MgTi2(PO4)2 (space group C2/c)
functional: ML-r2SCAN+U shifted to the HSE06 gap
Abbe number V$_d$: 27.8

C$_{35}$H$_{27}$Cl$_3$O$_2$ (space group #5)
functional: ML-r2SCAN+rVV10 shifted to the HSE06 gap
Abbe number V$_d$: 18.5

FrLiF$_2$ (space group #15)
functional: ML-r2SCAN shifted to the HSE06 gap
Abbe number V$_d$: 79

Y5Nb2O12 (space group P-1)
functional: ML-r2SCAN shifted to the HSE06 gap
Abbe number V$_d$: 14.0

S11H20N2O3 (space group Cc)
functional: ML-r2SCAN+rVV10 shifted to the HSE06 gap
Abbe number V$_d$: 23.6

RbBr$_4$ (space group #14)
functional: ML-r2SCAN+rVV10 shifted to the HSE06 gap
Abbe number V$_d$: 5.68

CsNH$_2$SeO$_3$ (space group #14)
functional: ML-r2SCAN shifted to the HSE06 gap
Abbe number V$_d$: 56.4

CsI$_2$F (space group #8)
functional: ML-r2SCAN+rVV10 shifted to the HSE06 gap
Abbe number V$_d$: 9.8